Machine-learning estimates, not calculations

{"compound": "Immm RbO(011) on P42/mnm MgF2(100)", "method": "surrogate r²SCAN+rVV10", "W_sep [J m⁻²]": 0.27}
{"compound": "TiSi2(010) [Cmcm] grown on cubic CdO(100)", "method": "surrogate r²SCAN+rVV10", "remark": "this method failed a lab check: work of separation", "W_sep [J m⁻²]": 2.32}
{"compound": "Tl(0001)/Mo-terminated MoB2(0001) interface", "method": "surrogate r²SCAN+rVV10", "remark": "this method has passed no lab check, and failed one on pairs that react", "W_sep [J m⁻²]": 2.24}
{"compound": "cubic MgAu(100) grown on cubic MgPd(111)", "method": "surrogate r²SCAN+rVV10", "W_sep [J m⁻²]": 2.53}
{"compound": "Pm-3m SrTl(111) on Cmc21 Ge2ON2(100)", "method": "surrogate r²SCAN+rVV10", "remark": "this method failed a lab check: work of separation", "W_sep [J m⁻²]": 3.02}
{"compound": "trigonal ZrTe2(0001) grown on cubic PdGa(100)", "method": "surrogate r²SCAN+rVV10", "W_sep [J m⁻²]": 0.81}
{"compound": "Hf(0001) on HfN(001) (rock salt structure)", "method": "surrogate r²SCAN+rVV10", "remark": "this method has passed no lab check, and failed one on pairs that react", "W_sep [J m⁻²]": 2.97}
{"compound": "P4/mmm MnIr(110) on Fm-3m Ca(110)", "method": "surrogate r²SCAN+rVV10", "W_sep [J m⁻²]": 2.62}